According to ML-r2SCAN+U, the barium lanthanum iridium oxide Ba3LaIr2O9 in P63/mmc, hexagonal has a c_v at 298 K of 0.287 kJ/(kg K).
According to ML-r²SCAN, the cesium zinc indium arsenide CsZnInAs2 in C2/m, monoclinic (calculated at 300 K) has a specific-heat-weighted anharmonic phonon linewidth in percent of frequency of 2.55.
At the ML-r2SCAN+rVV10 shifted to the HSE06 gap level, Cl1 H15 O7 Si13 in P1, triclinic shows a lowest photon energy with direct absorption coefficient α_dir ≥ 10 μm⁻¹ of 4.24 eV.
According to ML-r2SCAN+rVV10, Fr10Rb5Br2Cl3 in Cmcm has a root-mean-square Fermi velocity of 3.57 ×10⁵ m/s.
At the ML-r²SCAN level, Rb2PaF7 in C2/c shows a C66 of 14.1 GPa.
At the ML-r²SCAN level, the copper zinc cobalt sulfide Cu2ZnCoS4 in I-42m, tetragonal shows a c_v at 298 K of 0.475 kJ/(kg K).
At the ML-r²SCAN level, RhAg3Sc12 intermetallic in P4/mmm, tetragonal shows an interband part of Im ε(ω) at a photon energy of 5 eV of 5.64.
At the ML-r²SCAN level, the lanthanum ruthenium silicide LaRuSi in Pnma, orthorhombic shows a root-mean-square Fermi velocity of 2.87 ×10⁵ m/s.